Surrogate-model predictions

When a MnPd (110)/NbAu2 (10-10) junction is calculated with ML-estimated r²SCAN+rVV10, the ideal work of separation is 3.71 J m-2.

We ran ML-estimated r²SCAN+rVV10 on a LaSn3 (100)/ThN (111) junction and found that its ideal work of separation is 2.47 J m-2.

When P63/mmc Pt2B(0001) on R-3m CuRhO2(10-14) is calculated with ML-estimated r²SCAN+rVV10 (remark: this method failed a lab check: work of separation), the ideal work of separation is 1.54 J m-2.

When a Hf5Te4 (110)/SnO (001) junction is calculated with ML-estimated r²SCAN+rVV10 (remark: this method failed a lab check: work of separation), the ideal work of separation is 0.6 J m-2.